Surrogate-model predictions

## rock-salt MgO, Mn on interstitial sites carrying total charge 0
estimated r2SCAN results
migration enthalpy: 0.26 eV

## anatase TiO2, Cr atom at an interstitial site carrying total charge +6
ML-estimated r2SCAN results
diffusion barrier: 1.84 eV